an ML model of a learned potential gives non-crystalline As-Se-S-Ge (32 at.% Se, 9 at.% S and 9 at.% Ge, balance As) a density of 4.1 g/cm³.
an ML model of a learned potential gives amorphous Si68Sr32 oxide a density of 3.0 g/cm³.
an ML model of a learned potential predicts that non-crystalline S-Se-As-Si-Pb (27 at.% Se, 24 at.% As, 11 at.% Si and 6 at.% Pb, balance S) has a density of 3.4 g/cm³.
an ML model of a learned potential gives amorphous Ga22Ge10S68 a density of 2.8 g/cm³.